Rough figures, taken from calculations and perturbed at random.

The table lists the approximate r2SCAN ΔG_seg (bulk → GB) for Ir in Ag at 550 K as about -0.03 eV.
With exchange and correlation described by approximate r2SCAN (VASP, relaxed), the segregation energy E_seg from the bulk for the S-doped a-Ti0.50Si0.50 contact on Si (sample 18, dopant on Si site 2 in the film, next to 4 Si) is -1.14 eV.
System: orthorhombic MgSiN2(010) covered by rhombohedral Ti5Al2C3(0001) (remark: this method failed a lab check: a barrier's change between two metals on one substrate); functional: approximate r2SCAN+rVV10 with HSE06 band edges; barrier height Φ_Bp: about 3.54 eV.
The approximate HSE06 functional places the E_m (3D) for Cl migration by the interstitial mechanism in Y3Al5O12 (Ia-3d, garnet, charge +1) at about 1.26 eV.
The approximate HSE06 prediction for the E_m (3D) of Ni migration by the interstitial mechanism in Al2O3 (R-3c, corundum, charge +2, unpaired electrons: 2) (remark: By the program's test, r2SCAN's top is a crossing of two electronic states, and not a smooth saddle) is 3.16 eV.
The entry for B for Si in plane 3 (site 3, with 4 Si as neighbours) at a contact of amorphous Ti0.50Si0.50 on Si, sample 6 records the approximate HSE06 + SOC segregation energy E_seg from the bulk as -0.7 eV.
Q: What is the approximate r2SCAN metastable double donor level (+2/+1) above E_v for a defect pair of a F-on-O substitution and the H interstitial (F_O–H_i) in rhombohedral perovskite lanthanum aluminate? A: about 3.7 eV.
Within approximate r2SCAN, the ΔE (substituting for Si in bulk Si0.5Ge0.5, relative to the main interface site) for S in place of Ge or Si at the interface of Si0.5Ge0.5 on Si(111) (1.95×10¹⁴ per cm²) (remark: the alloy is an ordered stand-in) comes to about 0.18 eV.
At the approximate r2SCAN level, the solute–vacancy pair binding energy (negative = repulsive) for Ni migration by the vacancy mechanism in Mo (Im-3m, bcc, on Mo's site, paired with a vacancy of Mo) is about 0.1 eV.
The approximate r2SCAN number for the solute–vacancy pair binding energy (negative = repulsive) of Mo-vacancy-assisted migration of Mo-site Ru in molybdenum (Mo) is 0.45 eV.
This section concerns a Σ11(332) grain boundary in molybdenum with host atoms replaced by oxygen at the most spacious site and by sulfur at the most crowded site, whose energy of segregation per defect in approximate r2SCAN (Ansatz, on a learned potential's structure, coarse mesh) is -1.39 eV.
Based on approximate r2SCAN with HSE06 band edges, the barrier height Φ_Bp for InAlAs2(001) covered by TiPt3 (remark: this method failed its lab check) is estimated at about 0.9 eV.
With approximate r2SCAN, the solute–vacancy pair binding energy (negative = repulsive) for Pt-vacancy-assisted migration of Pt-site Au in platinum (Pt) is 0.02 eV.
Within approximate r2SCAN+rVV10 with HSE06 band edges, the valence-band offset (MoTe2 minus PtTe2) for a PtTe2/MoTe2 van der Waals heterostructure (remark: this method failed a lab check: barrier for holes) comes to -0.73 eV.
Estimated metastable triple acceptor level (-2/-3) below E_c for a W-on-Hf substitution (W_Hf) in m-hafnium oxide (remark: some electrons of W_Hf(-3) may be the host's own) (approximate HSE06): 0.46 eV.
The metastable triple acceptor level (-2/-3) below E_c that approximate HSE06 assigns to P on Si's site next to P on Si's site in ZrSiO4 (I41/amd) is about -0.16 eV.
Question: For gallium occupying germanium or silicon sites at the interface of silicon grown on (001)-oriented Si0.75Ge0.25 (1.66×10¹⁴ per cm²) (remark: the alloy is an ordered stand-in), what is the segregation energy relative to bulk silicon in approximate HSE06? Answer: -0.1 eV.
Property: ΔE_m for migration in the (0 0 1) plane; system: migration of the In interstitial in aluminum nitride (AlN) (+1 charge state) (remark: r2SCAN's barrier changed by +0.47 eV from the smaller supercell to the larger, so it may not be converged in the cell's size); approximate r2SCAN value: 0.73 eV.
